ML-HSE06 predicts that Ba₃PdAs₂ (R3̄m, rhombohedral) has a high-frequency dielectric constant of 9.6. ML-r2SCAN predicts that silver bismuth sulfide (Cmme, orthorhombic) has a r2SCAN electronic dielectric constant of 14.1. ML-r²SCAN and r²SCAN+rVV10 predicts that Na₆In₁₀S₁₀Br₃Cl₅ (Pmn2₁, orthorhombic) has a high-frequency dielectric constant of 5.00. ML-r2SCAN gives BaAg₂SiS₄ (I222, orthorhombic) a r2SCAN electronic dielectric constant of 5.62. ML-r2SCAN gives Fr3IO4(OH)2·3H2O (C2/c) a high-frequency dielectric constant of 2.61. ML-HSE06 gives CdSnO3 (P2) a high-frequency dielectric constant of 4.19. ML-HSE06 predicts that Sr₁₀Mn₅B₄N₁₄ (C2/c, monoclinic) has a high-frequency dielectric constant of 5.59. ML-r2SCAN predicts that NbTaO₅ (Cc, monoclinic) has a high-frequency dielectric constant of 5.03. ML-r2SCAN gives Ca₁₅Mg₂As₂Se₁₄ (P3̄1m, trigonal) a high-frequency dielectric constant of 5.57. ML-r2SCAN gives Sr₃Pt₂TiO₉ (P3̄m1, trigonal) a high-frequency dielectric constant of 7.23. ML-r2SCAN gives Al₆V₆Sn₃Te₃S₁₀ (Cc, monoclinic) a r2SCAN electronic dielectric constant of 11.4. ML-HSE06 predicts that AgZnCrF6 (P-31c) has a high-frequency dielectric constant of 2.36. ML-r²SCAN and HSE06 gives hexagonal gadolinium hydroxide a high-frequency dielectric constant of 3.05. ML-HSE06 gives Ba₄H₆IBr (Pm, monoclinic) a high-frequency dielectric constant of 3.78. ML-HSE06 gives Sr2(PO4)I (P21/c) a high-frequency dielectric constant of 2.94. ML-r²SCAN and r²SCAN+rVV10 gives MgZn₄Hg₃Te₂S₆ (C2/m, monoclinic) a high-frequency dielectric constant of 7.12. ML-r2SCAN gives Ba2GeO4 (P21/m) a high-frequency dielectric constant of 3.22. ML-r2SCAN predicts that LaTiSbO6 (P312) has a high-frequency dielectric constant of 4.21. ML-HSE06 gives Fr₃SiF₇ (P4/mbm, tetragonal) a high-frequency dielectric constant of 2.25. ML-r2SCAN predicts that Mg₃CdS₄ (Pmn2₁, orthorhombic) has a r2SCAN electronic dielectric constant of 4.12. ML-r2SCAN gives U₂WAu₈Se₂O₁₁ (P2₁3, cubic) a r2SCAN electronic dielectric constant of 6.82. ML-r2SCAN gives Na₇LiScGa₇S₁₄O₂ (C2/c, monoclinic) a r2SCAN electronic dielectric constant of 4.29. ML-r²SCANh predicts that BaMg₂Ni₂O₅ (I4̄, tetragonal) has a high-frequency dielectric constant of 3.79. ML-r2SCAN predicts that Sr₂CdTeO₆ (C2/m, monoclinic) has a high-frequency dielectric constant of 3.83.